Crystal	Space group	Theory	Sunlight absorbed by an opaque piece [%]
orthorhombic Hf11Co3Ge9Rh	Cmmm, no. 65	ML-r2SCAN	47
tetragonal AgRh4B4	P42/nmc, no. 137	ML-r2SCAN	44
tetragonal Zr8Cu3Ag	P4/mmm, no. 123	ML-r2SCAN	40
orthorhombic Na7LiSc2Si6Rh4	Cmc21, no. 36	ML-r2SCAN	51
rhombohedral Y8TiSe3S3	R-3m, no. 166	ML-r2SCAN+rVV10	50
monoclinic Y9Ho3Mg8	Cm, no. 8	ML-r2SCAN	41
tetragonal ZrTa5Ga2	I4/mmm, no. 139	ML-r2SCAN	41
tetragonal La2NiCu3Sn4	I-4, no. 82	ML-r2SCAN	43
hexagonal La4AlZn3Pt16	P63/mcm, no. 193	ML-r2SCAN	40
monoclinic Ag5Ge2Te7	C2, no. 5	ML-r2SCAN+rVV10	69
hexagonal Hf2MnAl3	P63/mmc, no. 194	ML-r2SCAN	44
rhombohedral Ta2Pt	R3m, no. 160	ML-r2SCAN	39
orthorhombic Sr4Y2Mg3Fe6	Cmmm, no. 65	ML-r2SCAN	44
rhombohedral YScSb2	R-3m, no. 166	ML-r2SCAN+rVV10	57
tetragonal LaNi2PtB	P4/mmm, no. 123	ML-r2SCAN	46
tetragonal Hf2Cu3Zn	P4mm, no. 99	ML-r2SCAN	45
Y3Sc3Bi4Te2	P2/m	ML-r2SCAN	60
tetragonal Ca2AgAu3Al4	P-4m2, no. 115	ML-r2SCAN	28
tetragonal LaPdGaN	P4/nmm, no. 129	ML-r2SCAN	55
Mg2HfAl	P4/mmm	ML-r2SCAN	43
Mg2CuAl9	P4/mmm	ML-r2SCAN	13
Ir3AlGe2	P4/mmm	ML-r2SCAN	42
cubic Sc6Be8Al7Ga7	Im-3m, no. 229	ML-r2SCAN	39
Y10Sc3Sb9Te3Se2	R-3m	ML-r2SCAN	62
monoclinic YScCu4	Cm, no. 8	ML-r2SCAN	36
tetragonal Y2Cu3AgGe4	P-4m2, no. 115	ML-r2SCAN	41
cubic Mn2Cr3FeMo3Au3	F-43m, no. 216	ML-r2SCAN	40
La2Zn2Cd	P4/mbm	ML-r2SCAN	37
orthorhombic ScPt2Cu3	Cccm, no. 66	ML-r2SCAN	39
tetragonal Ca2Pd4CuGa3	P-4m2, no. 115	ML-r2SCAN	31
cubic Sr2MgZnBi4	P-43m, no. 215	ML-r2SCAN+rVV10	50
hexagonal Ti5As	P-62m, no. 189	ML-r2SCAN	40